Surrogate-model predictions for possibly hypothetical materials

[ML-r2SCAN+U shifted to the HSE06 gap] ZrTaVO6 [P4_2nm]: ideal solar cell efficiency for a 0.5 μm thick absorber with direct absorption only = 2.2 %